Within ML-r²SCAN, NaAuSe2 (P63/mmc) is found to have a hole polaron mass of 1.40 m_e.

SmTa2BiO8 (C2/c) was studied in ML-r²SCAN, where its hole polaron mass equals 4.9 m_e.

Within ML-r²SCAN, NaReSiO6 (P-1) is found to have a hole polaron mass of 18.0 m_e.

Within ML-r²SCAN, Ca3InRhO6 (R-3c) is found to have a hole polaron mass of 7.8 m_e.

Within ML-r²SCAN, FeSbF (P21/c) is found to have a hole polaron mass of 2.31 m_e.

Ba2MgP2 (Cmc21) was studied in ML-r2SCAN+rVV10 and r2SCAN, where its hole polaron mass equals 0.83 m_e.

C10H13O11Pr (P-1) was studied in ML-r²SCAN, where its hole polaron mass equals 12.4 m_e.

Within ML-r2SCAN+rVV10 and r2SCAN, BaHgMgSbAs (Cmc21) is found to have a hole polaron mass of 0.328 m_e.

Within ML-r²SCAN, ThTiO4 (I41md) is found to have a hole polaron mass of 4.9 m_e.

Within ML-r²SCAN, Zn2PbSnSe4 (P63cm) is found to have a hole polaron mass of 0.74 m_e.

titanium(IV) carbonate (P21/c) was studied in ML-r²SCAN, where its hole polaron mass equals 6.1 m_e.

KSbAs2 (C2/c) was studied in ML-r2SCAN+rVV10 and r2SCAN, where its hole polaron mass equals 0.92 m_e.

lanthanum gadolinium oxide (R-3) was studied in ML-r²SCAN, where its hole polaron mass equals 6.2 m_e.

Within ML-r²SCAN, MgZn2CrN4 (Pmn21) is found to have a hole polaron mass of 1.32 m_e.

Be2GeTiN4 (I-4) was studied in ML-r²SCAN, where its hole polaron mass equals 1.40 m_e.

GeOTe (P21/c) was studied in ML-r2SCAN+rVV10 and r2SCAN, where its hole polaron mass equals 0.90 m_e.

Within ML-r²SCAN, Y2HgS4 (Fd-3m) is found to have a hole polaron mass of 1.29 m_e.

Within ML-r2SCAN+rVV10 and r2SCAN, dicesium trisulfide (Cmc21) is found to have a hole polaron mass of 9.2 m_e.

MgZn3ReMo6N9 (P-1) was studied in ML-r²SCAN, where its hole polaron mass equals 1.38 m_e.

Within ML-r²SCAN, YNiSb (F-43m) is found to have a hole polaron mass of 0.356 m_e.

Mg2ZnMoO6 (R3) was studied in ML-r²SCAN, where its hole polaron mass equals 5.0 m_e.

Within ML-r²SCAN, CaHfN2 (Cm) is found to have a hole polaron mass of 0.71 m_e.

Co4SnS8 (F-43m) was studied in ML-r²SCAN, where its hole polaron mass equals 3.61 m_e.

Ga2TeSe6 (C2/m) was studied in ML-r2SCAN+rVV10 and r2SCAN, where its hole polaron mass equals 0.78 m_e.

Pr2Be2SiO7 (P-421m) was studied in ML-r²SCAN, where its hole polaron mass equals 11.8 m_e.

Within ML-r2SCAN+rVV10 and r2SCAN, BaZnSbTe4 (Cc) is found to have a hole polaron mass of 1.20 m_e.

Within ML-r²SCAN, holmium niobate (P-1) is found to have a hole polaron mass of 8.6 m_e.

Zn2Si2As3P (C2) was studied in ML-r²SCAN, where its hole polaron mass equals 0.253 m_e.

GaCrSb2 (P-4m2) was studied in ML-r2SCAN+rVV10 and r2SCAN, where its hole polaron mass equals 0.45 m_e.

holmium cobaltite (R-3m) was studied in ML-r2SCAN+U, where its hole polaron mass equals 7.8 m_e.

Cu2Ga2TeSe3 (C2) was studied in ML-r²SCAN, where its hole polaron mass equals 0.303 m_e.

stannite-type copper magnesium tin sulfide was studied in ML-r²SCAN, where its hole polaron mass equals 0.86 m_e.